To the reader: each result here is what a machine-learned model estimates the named functional would give, not a calculation or measurement. Some random noise has been added.

The ML-estimated r2SCAN meta-GGA prediction for the best-site segregation energy of interstitial Zr at the Ni3Ge (Cu3Au type)/Si(110) interface (remark: an idealized interface) is about -3.1 eV.
What does ML-estimated HSE06 hybrid DFT give for the binding energy of the complex for neutral pair from neutral constituents (positive = bound) of H on O's site next to interstitial Zn in wurtzite BeO (P63mc)? about 3.63 eV.
The ML-estimated r2SCAN meta-GGA result for the relaxed interfacial work of separation of an interface holding 11.4 atoms/nm² of C between Ag(111) and ZrO2-ended BaZrO3(001) (cubic perovskite structure) (remark: not checked against measurements) is 0.56 J/m^2.
The short answer is that the ML-estimated HSE06 hybrid DFT binding energy (positive if they attract) (between neutral defects) for a complex of a substitutional Bi impurity at the N site and a substitutional Si impurity at the B site in h-boron nitride is 0.7 eV.
According to ML-estimated HSE06 hybrid DFT, the capture energy (drop in energy on adding one neutral interstitial to the neutral cluster) for diamond-cubic Ge (Fd-3m, No. 227) containing the N_i defect attached to a vacancy with one Be on neighbouring lattice sites equals 3.6 eV.
With ML-estimated r2SCAN meta-GGA, the interface segregation energy (referenced to the dopant inside the semiconductor, negative if the best interface site attracts it) for an interstitial Ni atom placed at the TaSn2 (relaxed from COD 1527604)-on-Si(001) interface (remark: an idealized interface) is -1.4 eV.
[ML-estimated r2SCAN meta-GGA] The segregation energy (negative when the best interface site is more stable than a site inside the semiconductor) for N at a site normally held by Si at the boundary between Si(001) and a film of Sn (remark: an idealized interface) is about -2.0 eV.
Method: ML-estimated HSE06 hybrid DFT; property: binding energy of the complex for neutral pair from neutral constituents (positive means attraction); structure: a Co–Au defect pair (Co<sub>i</sub>–Au<sub>i</sub>) in zincblende carborundum; value: 2.1 eV.
For the complex formed by vanadium at the silicon position and gallium at the silicon position in zinc-blende Si0.5Ge0.5 (F-43m, chemically ordered alloy), the ML-estimated HSE06 hybrid DFT binding energy (positive if they attract) (between neutral defects) is 1.46 eV.
Q: What is the ML-estimated r²SCAN+rVV10 interfacial work of separation (both surfaces relaxed, impurity retained by the one that binds it more strongly) for the interface between Al(001) and VN(001) (rock salt structure) containing 2.7 Cl atoms per square nanometre (remark: this method has passed no lab check, and failed one on pairs that react)? A: about 0.76 J/m^2.
What does ML-estimated HSE06 hybrid DFT give for the binding energy Eb (neutral pair from neutral constituents, energy cost of separating the pair) of In on Si's site next to Sr on Ge's site in zinc-blende SiGe (F-43m, an ordered alloy)? about 0.81 eV.
Turning to the Ba(Ge)-Mg(Ge) complex in diamond-cubic germanium (Fd-3m, #227), the ML-estimated HSE06 hybrid DFT pair binding energy (positive = bound) for neutral defects amounts to 2.4 eV.
Estimated binding energy (positive if they attract) (between neutral defects) for the Na-In pair (Na_{Si}–In_{Si}) in zinc-blende Si0.5Ge0.5 (an ordered alloy) (ML-estimated HSE06 hybrid DFT): about 0.6 eV.
The ML-estimated r2SCAN meta-GGA functional places the dopant segregation energy (positive if the dopant prefers the semiconductor interior to every interface site) for Eu (bcc) on Ge(001) with the Ti interstitial at the interface (remark: an idealized interface) at -2.9 eV.
When the H$_{\mathrm{i}}$–Mo$_{\mathrm{i}}$ center in diamond cubic silicon (No. 227) is treated with ML-estimated HSE06 hybrid DFT, the binding energy (positive if they attract) (between neutral defects) is about 1.34 eV.
Our ML-estimated HSE06 hybrid DFT estimate of the pair binding energy (energy of the isolated neutral defects minus that of the neutral pair) for an adsorbed Co atom as a nearest neighbour of a single Mn adatom in single-layer WSe2 is 2.96 eV.
As for the NiAl(110)-on-Ni2Si(210) (Co2Si structure) interface carrying 9.7 atoms of F per square nanometre (remark: not checked against measurements), the relaxed interfacial work of separation with ML-estimated r2SCAN meta-GGA comes out at about 0.0 J/m^2.
Note on a single Sn atom replacing Si in the interfacial region of a-Tm0.7Al0.3O0.91N0.39/SiGe3(001) (remark: an idealized interface; a learned potential made the glass): segregation energy per atom (most stable interface position minus a position inside the semiconductor) with ML-estimated r2SCAN meta-GGA is -0.26 eV.
